Machine-learning estimates, not calculations

YF3 [Pnma], Cu migration by the interstitial mechanism, orthorhombic, charge +2 / ML-estimated r2SCAN meta-GGA / migration barrier: 1.59 eV
ZrSiO4 [I41/amd], Nb on Zr's site next to Zr on Si's site / ML-HSE06 hybrid DFT / binding energy (Nb_Zr[1−] + Zr_Si[1−] -> (Nb_Zr-Zr_Si)[2−], positive if bound): 0.48 eV
alpha-Al₂O₃ [R-3c, No. 167], pair made of the O self-interstitial and an Al vacancy / ML-HSE06 hybrid DFT / binding energy (V_Al[1−] + Oᵢ[0] -> (V_Al-Oᵢ)[1−], positive if bound): 2.64 eV
beta-Ga₂O₃ [C2/m, No. 12], pair made of a substitutional Y impurity at the Ga site and a substitutional C impurity at the O site / estimated HSE06 hybrid DFT / binding energy (C_O[2−] + Y_Ga[0] -> (C_O-Y_Ga)[2−], positive if bound): -0.6 eV
monoclinic ordered Hf₀.₅Zr₀.₅O₂ [Pc, No. 7], pair made of a substitutional Y impurity at the Hf site and a substitutional N impurity at the O site, ordered alloy structure / estimated HSE06 hybrid DFT (remark: shallow levels aren't counted) / (0/2−) defect level above the top of the valence band: 2.17 eV
zincite (ZnO), pair made of a substitutional Te impurity at the O site and a substitutional Cd impurity at the Zn site / ML-HSE06 hybrid DFT (remark: shallow levels aren't counted) / (3+/2+) defect level above the top of the valence band: 0.09 eV
monoclinic ZrO2 [P21/c], vacancy of O next to interstitial N / ML-HSE06 hybrid DFT / binding energy (V_O[2+] + Nᵢ[1−] -> (V_O-Nᵢ)[1+], positive if bound): 2.09 eV
anatase TiO₂ [I4₁/amd, No. 141], pair made of a substitutional Ga impurity at the Ti site and a substitutional Ca impurity at the Ti site / ML-HSE06 hybrid DFT (remark: shallow levels aren't counted) / (1−/3−) defect level below the bottom of the conduction band: 2.14 eV
Ge-I, pair made of substitutional P and substitutional La / ML-HSE06 hybrid DFT / binding energy (La_Ge[1−] + P_Ge[1+] -> (La_Ge-P_Ge)[0], positive if bound): 0.96 eV
HfO2 [Pca21], In on Hf's site next to interstitial vanadium (V, which isn't a vacancy) / ML-HSE06 hybrid DFT / binding energy (In_Hf[1−] + vanadiumᵢ[1−] -> (In_Hf-vanadiumᵢ)[2−], positive if bound): 0.14 eV
4H-SiC, pair made of Cu at an interstitial site and a substitutional W impurity at the Si site / surrogate HSE06 hybrid DFT / binding energy (W_Si[0] + Cuᵢ[1−] -> (W_Si-Cuᵢ)[1−], positive if bound): 1.15 eV
diamond cubic Si [Fd-3m, No. 227], pair made of Ni at an interstitial site and substitutional Ta / ML-predicted HSE06 hybrid DFT / binding energy (Ta_Si[0] + Niᵢ[0] -> (Ta_Si-Niᵢ)[0], positive if bound): 0.18 eV